ML estimates:

At the ML-r2SCAN+rVV10 level, Ag<sub>15</sub>As<sub>33</sub>C<sub>22</sub> [P-1] shows an estimated E<sub>g</sub> of 0.0 eV.
According to ML-r2SCAN+rVV10, SbPS<sub>4</sub> [P2<sub>1</sub>/m] has an estimated E<sub>g</sub> of 1.9 eV.